Surrogate-model predictions

- Nb3Si2(110) on top of orthorhombic perovskite BaTiO3(010): ML-predicted r2SCAN+rVV10 (remark: this method failed a lab check: work of separation) W_sep 2.04 J/m^2
- NbGa3(001) on top of Cu2CdSiTe4(103): ML-predicted r2SCAN+rVV10 (remark: this method failed a lab check: work of separation) W_sep 1.58 J/m^2
- Sn(110) on top of rhombohedral Al2O3(0001): ML-predicted r2SCAN+rVV10 (remark: this method failed a lab check: work of separation) W_sep 0.74 J/m^2
- P4/nmm PaAs2(001) on Pa-3 SrN2O6(100): ML-predicted r2SCAN+rVV10 (remark: this method failed a lab check: work of separation) W_sep 0.6 J/m^2
- La(001)–rutile-type TiO2(101) interface: ML-predicted r2SCAN+rVV10 (remark: this method failed a lab check: a work of adhesion's change between two substrates) W_sep 2.2 J/m^2
- NiB(110) on top of Nb2C(100): ML-predicted r2SCAN+rVV10 W_sep 4.45 J/m^2
- Pd7Se4(110) on top of WTe2(001): ML-predicted r2SCAN+rVV10 W_sep 0.94 J/m^2
- P2/c ZnWO4(010) on P4/nmm BiOF(001): ML-predicted r2SCAN+rVV10 W_sep 0.54 J/m^2
- MnF2(101) on top of RbAgO(101): ML-predicted r2SCAN+rVV10 W_sep 0.45 J/m^2
- BaZnF4(110) on top of Sm2O2Se(01-11): ML-predicted r2SCAN+rVV10 W_sep 1.02 J/m^2
- MoC(11-20) on top of Ti2O3(0001): ML-predicted r2SCAN+rVV10 W_sep 2.92 J/m^2
- Au(110) on top of RbHgF3(110): ML-predicted r2SCAN+rVV10 (remark: this method failed a lab check: work of separation) W_sep 0.99 J/m^2
- Fm-3m Cu(110) on Pnma YScO3(100): ML-predicted r2SCAN+rVV10 (remark: this method failed a lab check: work of separation) W_sep 1.3 J/m^2
- YPtSb(100) on top of K2PdCl6(100): ML-predicted r2SCAN+rVV10 W_sep 0.67 J/m^2
- ScPt3(100) on top of LaSe(100): ML-predicted r2SCAN+rVV10 W_sep 2.76 J/m^2
- Tm(10-10) on top of Pt2Si(112): ML-predicted r2SCAN+rVV10 W_sep 4.28 J/m^2
- CuZn(110)–MgAl2O4(001) interface: ML-predicted r2SCAN+rVV10 (remark: this method failed a lab check: a work of adhesion's change between two substrates) W_sep 0.59 J/m^2
- P-31c Ti3O(10-10) on P-3m1 TiSe2(0001): ML-predicted r2SCAN+rVV10 W_sep 2.14 J/m^2
- Ti5Al2C3(0001) on top of GeF2(100): ML-predicted r2SCAN+rVV10 (remark: this method failed a lab check: work of separation) W_sep 2.86 J/m^2
- ZrTe2(0001) on top of MnAs(10-11): ML-predicted r2SCAN+rVV10 W_sep 0.66 J/m^2
- NaLuS2(10-14) on top of YPtSb(110): ML-predicted r2SCAN+rVV10 W_sep 0.8 J/m^2
- V(110)–YSi(111) interface: ML-predicted r2SCAN+rVV10 (remark: this method has passed no lab check, and failed one on pairs that react) W_sep 3.02 J/m^2
- Nb6C5(11-1) on top of Ti3AlC2(0001): ML-predicted r2SCAN+rVV10 W_sep 3.95 J/m^2
- Pm-3m LaPd3(111) on Pm-3m YZn(111): ML-predicted r2SCAN+rVV10 W_sep 2.55 J/m^2